Machine-learning estimates, not calculations

Crystal & Symmetry & Case & Theory & Result \\
\hline
zinc-blende ZnSe & - & Te at a site normally held by Se directly beside one N atom in an interstitial position & ML-estimated HSE06 & energy released by the reaction Te_Se(0) + N_i(0) → Te_Se–N_i(0) 0.2 eV \\
β-Ga2O3 & C2/m & 1NN complex of the Ca_Ga substitutional defect with one Cd atom in place of a host Ga atom & ML-estimated HSE06 & neutral complex dissociation energy 0.38 eV \\